{"compound": "amorphous Mg0.71Ta0.17La0.12O1.315", "method": "ML-r²SCAN", "remark": "a learned potential made the glass", "energy of formation (E_form) [eV/atom]": -2.96}
{"compound": "amorphous Ag53Al35Ti12 oxide", "method": "ML-r²SCAN", "remark": "a learned potential made the glass", "energy of formation (E_form) [eV/atom]": -2.11}
{"compound": "amorphous Mg0.19As0.21Te0.24S0.36", "method": "ML-r2SCAN+D3", "remark": "a learned potential made the glass", "energy of formation (E_form) [eV/atom]": -0.41}
{"compound": "amorphous Si0.62Al0.22Sc0.16O1.81", "method": "ML-r²SCAN", "remark": "a learned potential made the glass", "energy of formation (E_form) [eV/atom]": -3.06}